Estimated by a model fitted to DFT

| Compound | Functional | Remark | Work of separation [J/m²] |
|---|---|---|---|
| P63mc ZnS(10-10) on P-3m1 Ge2Sb2Te5(0001) | estimated r²SCAN+rVV10 | - | 0.26 |
| fcc Pd (111)/monoclinic MoO2 (010) interface | estimated r²SCAN+rVV10 | - | 1.75 |
| bcc Mo (100)/L12 NbRh3 (100) interface | estimated r²SCAN+rVV10 | - | 5.01 |
| fcc Pt (100)/orthorhombic ZrGe2 (010) interface | estimated r²SCAN+rVV10 | - | 4.52 |
| δ-Ni2Si (100)/α-Cr2O3 (0001) interface | estimated r²SCAN+rVV10 | this method failed a lab check: work of separation | 2.09 |
| tetragonal ZrSiS (001)/β-ThCl4 (101) interface | estimated r²SCAN+rVV10 | this method failed a lab check: work of separation | 0.25 |
| hexagonal Pd2Si (0001)/CaFe2O4-type SrIn2O4 (100) interface | estimated r²SCAN+rVV10 | this method failed a lab check: work of separation | 2.39 |
| orthorhombic SiSe2 (110)/orthorhombic BaB2Se6 (001) interface | estimated r²SCAN+rVV10 | - | 0.17 |
| tetragonal TiAl3 (101)/C15 YRh2 (111) interface | estimated r²SCAN+rVV10 | - | 3.69 |
| hcp Lu (10-10)/B2 YAg (111) interface | estimated r²SCAN+rVV10 | - | 2.34 |
| orthorhombic NiGe (101)/X1-La2SiO5 (100) interface | estimated r²SCAN+rVV10 | this method failed a lab check: work of separation | 0.99 |
| orthorhombic Ca3VN3 (100)/cubic RbI (100) interface | estimated r²SCAN+rVV10 | - | 0.34 |
| Fm-3m Pt(100) on P6/mmm HfB2(11-20) | estimated r²SCAN+rVV10 | - | 5.55 |
| α-Al (110)/trigonal SiO2 (10-11) interface | estimated r²SCAN+rVV10 | this method failed a lab check: work of separation | 2.15 |
| β-Ta2N (0001)/bcc Cs (100) interface | estimated r²SCAN+rVV10 | - | 1.3 |
| Pmmn Cu3Al(001) on Fm-3m Al(100) | estimated r²SCAN+rVV10 | - | 2.68 |
| Pnma NdRhO3(100) on F-43m AlSb(110) | estimated r²SCAN+rVV10 | - | 1.99 |
| hexagonal AuSn (10-11)/cubic Na2S (111) interface | estimated r²SCAN+rVV10 | this method failed a lab check: work of separation | 0.7 |
| B2 VTc (110)/hexagonal TiB2 (0001) interface | estimated r²SCAN+rVV10 | - | 5.85 |
| NiAl(110) on Sn-ended CaSnO3(010) (orthorhombic perovskite structure) | estimated r²SCAN+rVV10 | this method failed a lab check: a work of adhesion's change between two substrates | 2.23 |
| cubic Si (100)/cubic RuS2 (100) interface | estimated r²SCAN+rVV10 | - | 1.83 |
| B2 VTc (110)/B27-TiB (001) interface | estimated r²SCAN+rVV10 | - | 4.88 |
| monoclinic LaTaO4 (100)/cubic CsPbCl3 (110) interface | estimated r²SCAN+rVV10 | - | 0.67 |
| rhombohedral Sb (0001)/tetragonal CoGa3 (111) interface | estimated r²SCAN+rVV10 | - | 0.96 |